According to ML-HSE06 + SOC, the Zn₀.₈₁₂₅Cd₀.₁₈₇₅Se₀.₃₁₂₅Te₀.₆₈₇₅/Al₀.₈₁₂₅Ga₀.₁₈₇₅Sb heterojunction on a (110) GaSb substrate (remark: this method failed a lab check) has a valence-band edge of Zn₀.₈₁₂₅Cd₀.₁₈₇₅Se₀.₃₁₂₅Te₀.₆₈₇₅ above that of Al₀.₈₁₂₅Ga₀.₁₈₇₅Sb of -0.68 eV.
According to ML-r2SCAN+rVV10, the (100) surface plane of LiAlSe₂ in I-42d has an ionization energy of 6.11 eV.
According to ML-hybrid DFT (HSE06), Cl on Se's site in SiSeS in C2/m (remark: further charges may be stable) has an acceptor ionization energy (0/-) of 2.53 eV.
At the ML model of the study of adsorption in HSE06+D4 (starting from r2SCAN's structures) level, the (001) surface plane of TaNb₄C₄ in C2/m shows an adsorption energy E_ads of H₂O calculated using HSE06 with the D4 dispersion correction of -1.23 eV.
According to ML-r2SCAN with HSE06 band edges, Fᵢ in ZnIrF₆ in R-3 (remark: further charges may be stable) has a transition level ε(+/0) measured from the VBM of 0.47 eV.
At the ML-r2SCAN with HSE06 band edges level, O(N) in Ca(N₃)₂ in Fddd (remark: further charges may be stable) shows an acceptor ionization energy (0/-) of 2.79 eV.
According to ML-r2SCAN+rVV10 with HSE06 band edges, Cmcm ScGe2(021) on Pmc21 AlGaN2(010) [wurtzite (10-10)] (remark: this method failed a lab check) has a ΦBn of 1.86 eV.
At the ML-DFT (r2SCAN) level, Ta₁₄.₁Si₁₁.₈Al₆.₁O₆₈ glass (remark: a learned potential made the glass) shows a total dielectric constant (electronic + ionic) of 8.6.
According to ML-HSE06 + SOC, the In₀.₀₆₂₅Al₀.₉₃₇₅Sb/In₀.₂₅Ga₀.₇₅As₀.₄₃₇₅Sb₀.₅₆₂₅ heterojunction on a (110) InP substrate (remark: this method failed a lab check) has a conduction-band edge of In₀.₂₅Ga₀.₇₅As₀.₄₃₇₅Sb₀.₅₆₂₅ above that of In₀.₀₆₂₅Al₀.₉₃₇₅Sb of -0.25 eV.
At the ML-r2SCAN+rVV10 level, trigonal Ac₂O₃(01-11)/monoclinic HfZrO₄(001) [ferroelectric hafnia (100)] (remark: this method failed a lab check) shows a work of separation (WoS) of 1.89 J m-2.
According to ML-DFT (r2SCAN), the (110) surface plane of full-Heusler ScPd₂Pb has an electron work function of 3.99 eV.
At the ML-r2SCAN with hybrid band edges level, amorphous Zr0.8B0.2O1.63N0.18 on 4H-SiC (remark: a learned potential made the glass; this method failed a lab check) shows a conduction-band edge of Zr₀.₈B₀.₂O₁.₆₃N₀.₁₈ above that of 4H-SiC of 0.29 eV.
At the ML-r2SCAN+U level, Cs₄SnBr₇ in C2/m shows a hole mass of 6.2 m_0.
According to ML-r2SCAN+rVV10, amorphous Si84Ta16 oxynitride with 60% N (remark: a learned potential made the glass) has an energy of formation ΔEf of -1.76 eV atom⁻¹.
At the ML-r2SCAN+rVV10 level, NaLiSi₁₀O₂₁ in P-1 shows a conduction-band effective mass of 0.56 m_0.
According to ML-DFT (r2SCAN), the (11-20) surface plane of FrBO₂ in R-3c has an ionization energy of 3.81 eV.
At the ML-r2SCAN+rVV10 level, KInAl₂Te₄ in I422 shows a compression modulus of 25.0 GPa.
According to ML-DFT (r2SCAN), Sr₂GaH₇ in Cmce has a hole mass of 0.99 m_0.
At the ML-DFT (r2SCAN) level, Ni2PtAl3 in P-3m1 shows a compression modulus of 187 GPa.
At the ML-hybrid DFT (HSE06) level, Sm₃NbSeS₂O₄ in P-1 (remark: 4f levels left out) shows an estimated band gap Eg of 2.23 eV.
At the ML-HSE06 + SOC level, the GaAs₀.₅Sb₀.₅/In₀.₃₇₅Al₀.₆₂₅As₀.₈₁₂₅Sb₀.₁₈₇₅ heterojunction on a (110) InP substrate (remark: this method failed a lab check) shows a valence-band edge of GaAs₀.₅Sb₀.₅ above that of In₀.₃₇₅Al₀.₆₂₅As₀.₈₁₂₅Sb₀.₁₈₇₅ of 0.45 eV.
According to ML-r2SCAN+U, the (112) surface plane of RbCuO(O₂) in P2₁/c has an ionization energy of 4.87 eV.
According to ML-r2SCAN+rVV10 with HSE06 band edges, rhombohedral RbLaS₂(10-11) grown on tetragonal CuGaSe₂(110) has a valence-band edge of RbLaS₂ above that of CuGaSe₂ of -1.03 eV.
According to ML-DFT (r2SCAN), the (100) surface plane of Ga₃In₅ in Cmmm has a surface energy γ of 0.36 J m-2.
According to ML-r2SCAN+rVV10, C₁₃H₁₈N₂O₆ in P-1 has a shear elastic modulus of 6.4 GPa.
At the ML-DFT (r2SCAN) level, Ga₂GeAs₂ in R3m (temperature: 300) shows an isotopically pure average lattice thermal conductivity at 300 K (r2SCAN, BTE) of 35 W/m-K.
At the ML-DFT (r2SCAN) level, Be₁₅Hf₄₈RuC₁₆ in Fmm2 shows a compression modulus of 149 GPa.
According to ML-DFT (r2SCAN), the (011) surface plane of Ti₂₄S₂₈N₁₅ in C2/m has an electron work function of 5.83 eV.
According to ML-DFT (r2SCAN), H solute in hcp Co at 800 K has a ΔG_seg (bulk → GB) of -0.17 eV.
At the ML-r2SCAN+rVV10 with HSE06 band edges level, N(As) in LaAs₂ in P2₁/c (at the chemical potential limit most favorable to the defect) (remark: further charges may be stable) shows a formation energy ΔEf with the Fermi level at the center of the bandgap of 2.46 eV.
At the ML-r2SCAN+rVV10 level, Pd(111) on top of fluorite-type ThO₂(110) (remark: this method failed a lab check) shows an interfacial cleavage energy of 1.29 J m-2.
At the ML-r2SCAN with HSE06 band edges level, V(S) in BaPd₂SnS₄ in P3₁21 (at the chemical potential limit most favorable to the defect) (remark: further charges may be stable) shows a formation energy ΔEf with the Fermi level at the center of the bandgap of 1.16 eV.